Predictions of a model fitted to DFT

Calculations on O vacancy migration in Cu2P3O9 (Cmcm) (path: the easiest) with ML-r2SCAN on a learned potential's paths yield an activation energy for migration of 0.8 eV.